# A fitted model's guesses (not calculations)

Task: estimate the ML-r²SCAN result for K<sub>2</sub>GeP<sub>2</sub> (Ibam, no. 72).
Answer: bulk modulus 25 GPa

Q: What does ML-r2SCAN+U+rVV10 give for Ba<sub>2</sub>ZnY<sub>2</sub>Cu<sub>2</sub>PtO<sub>10</sub> (C2/m, no. 12)?
A: The bulk modulus is 126 GPa.

Q: What does ML-r2SCAN+rVV10 give for SrPd2Se4 (P21/m)?
A: The bulk modulus is 50 GPa.

Q: What does ML-r²SCAN give for Sm<sub>3</sub>RuO<sub>7</sub> (Aea2, no. 41)?
A: The bulk modulus is 139 GPa.